| crystal | symmetry | system | functional | monoisotopic lattice thermal conductivity [W/(m K)] |
|---|---|---|---|---|
| CaMgNpSnO7 | Cmmm | at 300 K | ML-r2SCAN | 7.2 |